Machine-learning estimates, not calculations

crystal & theory & remark & work of separation per unit area [J m⁻²] \\
\hline
C2/m AlNbO4(110) on Cmc21 K2Se3(100) & ML-estimated r2SCAN+rVV10 & - & 0.78 \\
trigonal CaMg2Bi2 (10-11) covered by rhombohedral Bi (01-12) & ML-estimated r2SCAN+rVV10 & this method failed a lab check: work of separation & 0.48 \\
tetragonal MoSi2 (110) covered by orthorhombic Nb5B6 (010) & ML-estimated r2SCAN+rVV10 & - & 4.42 \\
cubic PrHg (110) covered by cubic YbIn (110) & ML-estimated r2SCAN+rVV10 & - & 1.97 \\
cubic SiC2N4 (110) covered by cubic Ag2O (110) & ML-estimated r2SCAN+rVV10 & - & 0.52 \\
monoclinic MoTe2 (001) covered by cubic ScPt (110) & ML-estimated r2SCAN+rVV10 & - & 1.27 \\
tetragonal In (001) covered by hexagonal Zr (10-10) & ML-estimated r2SCAN+rVV10 & - & 2.52 \\
R-3m AgScO2(01-12) on Fm-3m K2SiF6(111) & ML-estimated r2SCAN+rVV10 & - & 0.37 \\
Pm-3m NbO(100) on I41/amd Zr9S2(001) & ML-estimated r2SCAN+rVV10 & - & 4.15 \\
rhombohedral Ba3As2O8 (0001) covered by cubic ScAl3 (110) & ML-estimated r2SCAN+rVV10 & this method failed a lab check: work of separation & 0.65 \\
cubic Cs2TeCl6 (110) covered by monoclinic AlNbO4 (110) & ML-estimated r2SCAN+rVV10 & - & 0.33 \\
Fm-3m YB12(111) on Fm-3m Co(111) & ML-estimated r2SCAN+rVV10 & - & 5.53 \\
Pm-3m ThTe(111) on P21/c Pt5Se4(001) & ML-estimated r2SCAN+rVV10 & - & 2.97 \\
tetragonal AgAlTe2 (101) covered by trigonal CaI2 (0001) & ML-estimated r2SCAN+rVV10 & - & 0.17 \\
rhombohedral CuGaO2 (01-12) covered by cubic FeCo (110) & ML-estimated r2SCAN+rVV10 & this method failed a lab check: work of separation & 1.83 \\
hexagonal Zr (10-11) covered by cubic Ti3InN (110) & ML-estimated r2SCAN+rVV10 & - & 3.82 \\